Values estimated by a neural network (not calculations):

According to ML-HSE06 + spin-orbit coupling, an indium phosphide/magnesium sulfide heterostructure (substrate: InP(001)) has a predicted energy gap of the second layer of 4.07 eV.